Predictions of a model fitted to DFT for known or invented materials (not first-principles results)

| formula | symmetry | case | method | Ead of H using HSE06 [eV] |
|---|---|---|---|---|
| rhombohedral MnSnS2 | R-3m, rhombohedral | (10-11) facet | an ML model of the study of adsorption in HSE06 (starting from r²SCAN's structures) | 0.21 |
| hexagonal ScZr2 | P6222, hexagonal | (11-21) facet | an ML model of the study of adsorption in HSE06 (starting from r²SCAN's structures) | -1.28 |